Surrogate-model predictions

Formula, Theory, Remark, Result
hexagonal ScTe(10-10) on top of fluorite-type HgF2(111), ML-r2SCAN+rVV10, this method failed a lab check: work of separation, ideal work of separation (W_sep) 1.86 J/m^2
I4/mcm CuAl2(110) on R-3m Cs2O(10-14), ML-r2SCAN+rVV10, this method failed a lab check: work of separation, ideal work of separation (W_sep) 1.31 J/m^2
AuCu3-type TmIn3(100) on top of B20 PdGa(100), ML-r2SCAN+rVV10, -, ideal work of separation (W_sep) 2.11 J/m^2
P4/nmm BaHfN2(001) on Ima2 Sr2In2O5(100), ML-r2SCAN+rVV10, -, ideal work of separation (W_sep) 2.05 J/m^2
RhSi(001) (FeSi type) covered by Tl(0001), ML-r2SCAN+rVV10, "this method has passed no lab check, and failed one on pairs that react", separation work 1.47 J/m^2
P63/mmc CuS(0001) on P63/mmc Zr2InN(10-10), ML-r2SCAN+rVV10, -, ideal work of separation (W_sep) 2.11 J/m^2
hexagonal AuSn(10-10) on top of orthorhombic PtGe(101), ML-r2SCAN+rVV10, -, ideal work of separation (W_sep) 1.54 J/m^2
WC-type MoP(10-10) on top of cubic LaCd(111), ML-r2SCAN+rVV10, -, ideal work of separation (W_sep) 2.76 J/m^2